Estimates for ideal, clean interfaces

With ML-predicted r2SCAN+rVV10, we obtain for Mg(0001) on PdCoO2(01−11) (delafossite structure) (remark: this method has passed no lab check, and failed one on pairs that react) an ideal work of separation (W$_{sep}$) of 3.2 J m⁻².